Estimated by a model fitted to DFT

Compound	Method	Remark	Result
film of Nb2AlC (0001) (P63/mmc) on LaAlO3 (01-12) (R-3c)	ML-predicted r2SCAN+rVV10	this method failed a lab check: work of separation	separation work 1.7 J m⁻²
film of PtSb (10-10) (P63/mmc) on YSi (111) (Cmcm)	ML-predicted r2SCAN+rVV10	-	separation work 1.7 J m⁻²
film of Pt3Ge2 (100) (Pnma) on MnIr (110) (P4/mmm)	ML-predicted r2SCAN+rVV10	-	separation work 4.1 J m⁻²
film of Ta2Ni (101) (I4/mcm) on AlGaN2 (010) (Pmc21) [wurtzite (10-10)]	ML-predicted r2SCAN+rVV10	this method failed a lab check: work of separation	separation work 3.1 J m⁻²
film of ZrS2 (0001) (P-3m1) on RbN3 (100) (I4/mcm)	ML-predicted r2SCAN+rVV10	-	separation work 0.3 J m⁻²
Fm-3m NbN(100) on Ccce AuSn4(010)	ML-predicted r2SCAN+rVV10	-	separation work 1 J m⁻²
film of Hf2Te (001) (C2/m) on AuZn (110) (Pm-3m)	ML-predicted r2SCAN+rVV10	-	separation work 1.4 J m⁻²
film of Li3TaO4 (001) (C2/c) on Cu2CdGeTe4 (001) (I-42m)	ML-predicted r2SCAN+rVV10	-	separation work 0.6 J m⁻²
I41/amd Sn(101) on Fm-3m LuS(100)	ML-predicted r2SCAN+rVV10	-	separation work 1.2 J m⁻²
film of Fe3Al (111) (Fm-3m) on AgYTe2 (101) (P-421m)	ML-predicted r2SCAN+rVV10	this method failed a lab check: work of separation	separation work 1.5 J m⁻²
film of NiSb2 (010) (Pnnm) on LiH (100) (Fm-3m)	ML-predicted r2SCAN+rVV10	this method failed a lab check: work of separation	separation work 0.4 J m⁻²
film of TiPtGe (110) (F-43m) on Ba3MgNb2O9 (11-20) (P-3m1)	ML-predicted r2SCAN+rVV10	-	separation work 2.1 J m⁻²
P42/mnm MgF2(100) on R-3m NaHF2(01-12)	ML-predicted r2SCAN+rVV10	-	separation work 0.6 J m⁻²
film of V (110) (Im-3m) on AuSn (0001) (P63/mmc)	ML-predicted r2SCAN+rVV10	-	separation work 3.3 J m⁻²
La (001)/Ni2Si (101) (Co2Si structure) stack	ML-predicted r2SCAN+rVV10	this method has passed no lab check, and failed one on pairs that react	ideal work of separation (W_sep) 3.2 J m⁻²
film of PtTe2 (0001) (P-3m1) on AlAs (111)B (F-43m)	ML-predicted r2SCAN+rVV10	this method failed a lab check: work of separation	separation work 0.7 J m⁻²
film of ThTe (110) (Pm-3m) on CaZrO3 (010) (Pnma)	ML-predicted r2SCAN+rVV10	this method failed a lab check: work of separation	separation work 1.6 J m⁻²
film of W (110) (Im-3m) on TlInSe2 (100) (I4/mcm)	ML-predicted r2SCAN+rVV10	this method failed a lab check: work of separation	separation work 1.9 J m⁻²
Fm-3m Al(111) on F-43m CdSe(111)A	ML-predicted r2SCAN+rVV10	this method failed a lab check: work of separation	separation work 0.8 J m⁻²
film of MgB2 (0001) (P6/mmm) on LuS (100) (Fm-3m)	ML-predicted r2SCAN+rVV10	-	separation work 3.4 J m⁻²
film of Ta2Se (001) (P4/nmm) on Y2C (10-14) (R-3m)	ML-predicted r2SCAN+rVV10	-	separation work 1.3 J m⁻²
film of Li (110) (Im-3m) on Pd3Te2 (010) (Cmcm)	ML-predicted r2SCAN+rVV10	-	separation work 2.1 J m⁻²
CuZn(110) on CoSi(001) (FeSi structure)	ML-predicted r2SCAN+rVV10	this method has passed no lab check, and failed one on pairs that react	ideal work of separation (W_sep) 3 J m⁻²
Fd-3m HfMo2(110) on Fm-3m ThO2(110)	ML-predicted r2SCAN+rVV10	this method failed a lab check: work of separation	separation work 2.1 J m⁻²
film of LaMg (111) (Pm-3m) on Li (111) (Im-3m)	ML-predicted r2SCAN+rVV10	-	separation work 1.3 J m⁻²
film of TiB2 (0001) (P6/mmm) on Al4C3 (0001) (R-3m)	ML-predicted r2SCAN+rVV10	this method failed a lab check: work of separation	separation work 2.7 J m⁻²
film of Ti2AlN (0001) (P63/mmc) on Ga2Se3 (010) (Cc)	ML-predicted r2SCAN+rVV10	this method failed a lab check: work of separation	separation work 2.8 J m⁻²
film of Zr5Te6 (10-11) (P-3m1) on ThRh3 (110) (Pm-3m)	ML-predicted r2SCAN+rVV10	-	separation work 3 J m⁻²
P6422 TaSi2(10-10) on P63/mmc PtSb(10-10)	ML-predicted r2SCAN+rVV10	-	separation work 2.2 J m⁻²
film of KLuS2 (10-11) (R-3m) on As2Te3 (001) (C2/m)	ML-predicted r2SCAN+rVV10	-	separation work 0.5 J m⁻²
film of Ti5Se4 (100) (I4/m) on PaIr3 (110) (Pm-3m)	ML-predicted r2SCAN+rVV10	-	separation work 2.7 J m⁻²
film of TiSi2 (010) (Cmcm) on TaSe3 (10-2) (P21/m)	ML-predicted r2SCAN+rVV10	-	separation work 1.9 J m⁻²